Neural-network predictions for real and hypothetical materials (not simulated directly).

When Hg3CO2F6 [P-3m1] is calculated with ML-r²SCAN+rVV10 shifted to the HSE06 gap, the refractive index n_c at 589 nm is 1.71.